Estimates from a network trained on simulations.

Q: What does ML-r2SCAN give for O4PaSm (space group R-3m)?
A: The electron effective mass m* is 3 m_e.

Task: estimate the ML-PBE0 result for Ba2LuO6Ta (space group P-3m1).
Answer: high-frequency dielectric constant 4.0